Estimated by a model fitted to DFT

Calculations on a substitutional F impurity at the Te site adjacent to a substitutional F impurity at the Te site in ZnTe with surrogate HSE (remark: shallow levels aren't counted) yield a transition level above valence band (+2/0) of 1.22 eV. With estimated r²SCAN, we obtain for Pt hopping between interstitial positions in WSe2 in P63/mmc (bulk 2H, q = 0) a migration barrier of 1.05 eV.